Machine-learning estimates, not calculations

orthorhombic YF3, V(F)-mediated S(F) diffusion, doubly negative / ML-predicted r²SCAN / migration barrier 1.83 eV
C (Fd-3m), vanadium migration by the interstitial mechanism, diamond-cubic, charge +2 / ML-predicted r²SCAN / migration barrier 2.45 eV
zinc-blende ZnTe, diffusion of interstitial chromium, triply positive / ML-predicted HSE / migration barrier 1.17 eV
zinc-blende GaSb, V(Ga)-mediated W(Ga) diffusion, doubly negative / ML-estimated HSE / migration barrier 2.06 eV
3C-SiC, V(C)-mediated Fe(C) diffusion, singly positive / estimated r²SCAN / migration barrier 5.73 eV
rhombohedral YOF, diffusion of interstitial bromine, triply positive / ML-estimated r²SCAN / migration barrier 1.66 eV
TiC (Fm-3m), Zr migration by the vacancy mechanism, rock-salt, on C's site, paired with a vacancy of C / estimated r²SCAN / migration barrier 5.2 eV
rutile SnO2, diffusion of interstitial manganese, singly positive / estimated r²SCAN / migration barrier 0.45 eV
Ge (Fd-3m), Cr migration by the interstitial mechanism, diamond-cubic, charge +2 / ML-HSE / migration barrier 0.63 eV
wurtzite GaN, V(Ga)-mediated Ni(Ga) diffusion, net charge -4 / ML-r²SCAN / migration barrier 2.02 eV
wurtzite ZnO, diffusion of interstitial aluminum, singly positive / ML-estimated r²SCAN / migration barrier 1.1 eV
CdTe (F-43m), Mn migration by the interstitial mechanism, zinc-blende, charge +3 / ML-estimated r²SCAN / migration barrier 0.88 eV
tetragonal ZrO2, V(Zr)-mediated Sn(Zr) diffusion, net charge -4 / ML-predicted HSE / migration barrier 3.17 eV
zinc-blende InP, diffusion of interstitial aluminum, singly positive / ML-predicted r²SCAN / migration barrier 1.23 eV
bulk 2H-WSe2, diffusion of interstitial gold, singly negative / estimated HSE / migration barrier 1.05 eV
rutile GeO2, diffusion of interstitial sulfur, doubly negative / ML-estimated r²SCAN / migration barrier 0.67 eV